Neither calculated nor measured, every value below is a machine-learned model's estimate of what the named method would find. Some random noise has been added.

Next is the Au(111)/TaSi2(11-21) (C40 structure) interface after the addition of N at 13.9 atoms per nm² (remark: not checked against measurements), where estimated r²SCAN puts the work of adhesion (energy per area to part the interface into relaxed surfaces, leaving the impurity where the energy is lower) at 0.4 J/m2.
Result for an extra C atom between lattice sites attached to a cluster of one S substituted next to a vacancy in diamond-cubic germanium (Fd-3m), estimated HSE level, incremental binding energy (separate cluster and interstitial minus the combined complex, all neutral): 3.5 eV.
Modelling a Ga vacancy next to Br at the As position in cubic GaAs with estimated HSE, one finds that the pair binding energy for neutral defects (energy released on pairing) is 3.0 eV.
The estimated HSE value of the sequential binding energy (energy with which the preformed neutral cluster holds one further neutral interstitial) for the complex formed when the Na_i defect joins a cluster of four Zn substituted next to a vacancy in Ge is about 2.1 eV.
Checked the estimated r²SCAN relaxed separation energy per unit area for a layer of NiAl(110) on a substrate of MgF2(110) (rutile structure) with a sheet density of 8.8e14 B atoms per cm² sandwiched between them (remark: not checked against measurements) and got 0.4 J/m2.
Evaluating the pair binding energy (energy released on pairing) for neutral pair from neutral constituents for a nearest-neighbor C_Si–Mg_Ge pair in zinc-blende Si0.5Ge0.5 (F-43m, No. 216, ordered alloy structure) with estimated HSE gives 1.4 eV.
When the vacancy-dopant cluster Sb3V in diamond cubic Si (Fd-3m, cubic) with a single Ag interstitial attached is treated with estimated HSE, the sequential binding energy (energy with which the preformed neutral cluster holds one further neutral interstitial) is about 3.2 eV.
As for an interface holding an amount of C equivalent to 0.92 ML between Tl(0001) and B-ended W2B(001) (CuAl2 structure) (remark: this method has passed no lab check, and failed one on pairs that react), the interfacial work of separation (both surfaces relaxed, impurity retained by the one that binds it more strongly) with estimated r²SCAN+rVV10 comes out at 0.9 J/m2.
The entry for Au(111) bonded to Ta-ended Ta2N(0001) (ε-Fe2N structure) with 0.62 ML of O in between (remark: this method has passed no lab check, and failed one on pairs that react) records the estimated r²SCAN+rVV10 work of adhesion (energy per area to part the interface into relaxed surfaces, leaving the impurity where the energy is lower) as 0.74 J/m2.
With the estimated HSE functional, the binding energy E_b (energy cost of separating the pair) for neutral pair from neutral constituents for the Cl-Sn pair (ClO–SnAl) in alpha-aluminum(III) oxide works out to 0.26 eV.
The entry for a zinc–silver defect pair (ZnGa–AgGa) in 3C-gallium(III) phosphide records the estimated HSE binding energy E_b (> 0 is attractive) for neutral pair from neutral constituents as 0.3 eV.
Our estimated r²SCAN estimate of the segregation energy for the Fe/Ge(110) interface with one Pd atom in an interstitial position (remark: an idealized interface) is -2.0 eV.
With estimated r²SCAN, the minimum segregation energy (interface minus semiconductor interior, at the most favourable site) for an interface between VRh3 (relaxed from COD 1523066) and SiGe(100) containing the B interstitial (remark: an idealized interface) is -3.1 eV.
Note that the estimated HSE pair binding energy for neutral pair from neutral constituents (energy released on pairing) for the Zr(i)–Si(P) center in GaP is 2.62 eV.
The table lists the estimated r²SCAN work of separation after relaxation for the Cr(110)/Zr-ended Zr2SnC(0001) (211 MAX structure) junction incorporating H at 3.1 atoms per nm² (remark: not checked against measurements) as 4.0 J/m2.
We consider Cu(111) in contact with Zr-ended ZrB2(0001) (aluminium diboride structure) across an interface containing 9.9e14 S atoms per square centimetre (remark: not checked against measurements), for which the estimated r²SCAN relaxed separation work is about 0.9 J/m2.
The estimated r²SCAN number for the segregation energy per dopant atom of an interface between alpha-FeSi2 and SiGe(100) containing the N_i defect (remark: an idealized interface) is -1.2 eV.
